formula	symmetry	theory	N(E_F) [per eV per atom]
CaSr2MgO	Cmm2	ML-r2SCAN+rVV10	0.584
Sc2Ti3In6Se8	Cmcm	ML-r2SCAN+rVV10	0.334
In3CuGa3	C2/m	ML-r2SCAN	0.346
SePd3Cu	C2/c	ML-r2SCAN	0.534
V4GaAu	P4/mmm	ML-r2SCAN	0.83
HfZn10Ni3AgRh8	P-1	ML-r2SCAN	0.344
Nd3Ru2Ge7	Cmmm	ML-r2SCAN	0.449
Ti2PdRh	P4/mmm	ML-r2SCAN	0.86
Pt2VSn2	P63/mmc	ML-r2SCAN	0.458
La2Al2Si3Pt2Au8	P3m1	ML-r2SCAN	0.363
CdNb3Ga2	P4/mmm	ML-r2SCAN	0.529
YPtO3	I4mm	ML-r2SCAN	0.230
Ca5Mn2Al5Bi2Se	I-4	ML-r2SCAN	0.286
Eu2Si6Ir2Os3Pd4Rh	P-4m2	ML-r2SCAN	0.627
NiMn7O12	Im-3	ML-r2SCAN+U	0.154
Ti7V7Ga12Ge2N7	P-3m1	ML-r2SCAN	0.433